Machine-learning estimates, not calculations

When P on Hf's site next to interstitial F in monoclinic HfO2 (space group P21/c) is calculated with ML-HSE06 hybrid DFT, the complex binding energy for (P_Hf–F_i)^{••} from P_Hf^{•} + F_i^{•} (positive means attraction) is 0.35 eV.
When Nb migration by the interstitial mechanism in La2O3 (space group P-3m1) (hexagonal, charge +3) is calculated with ML-r2SCAN meta-GGA, the migration barrier is 1.68 eV.
We ran estimated HSE06 hybrid DFT on F_S–Nb_Mo in molybdenite (MoS2) (space group P6_3/mmc, no. 194) (remark: shallow levels aren't counted) and found that its acceptor level (0/−) above E_v is 1.08 eV.
When Mn_Si–F_i in diamond cubic Si (space group Fd-3m, no. 227) is calculated with ML-estimated HSE06 hybrid DFT, the complex binding energy for (Mn_Si–F_i)^{•} from Mn_Si^{×} + F_i^{•} (positive means attraction) is 0.75 eV.
When Mo on Sc's site next to a vacancy of Sc in cubic Sc2O3 (space group Ia-3) is calculated with surrogate HSE06 hybrid DFT (remark: shallow levels aren't counted), the transition level (3+/0) above E_v is 1 eV.
When Mo_Ga–H_i in hexagonal GaN is calculated with ML-predicted HSE06 hybrid DFT (remark: shallow levels aren't counted), the acceptor level (0/−) above E_v is 3.1 eV.
We ran ML-estimated HSE06 hybrid DFT on Mg_Al–Mo_Al in sapphire (Al2O3) and found that its complex binding energy for (Mg_Al–Mo_Al)′′′ from Mg_Al′ + Mo_Al′′ (positive means attraction) is -0.78 eV.
We ran ML-predicted HSE06 hybrid DFT on In_i diffusion in 3C-SiC (space group F-43m, no. 216) (net charge 0) and found that its migration barrier is 1.87 eV.